Calculated results with some random noise added

sapphire (Al2O3), nearest-neighbour pair of C occupying one Al site and C substituting for Al by approximate HSE06 → transition level above valence band (+3/+2) 0.15 eV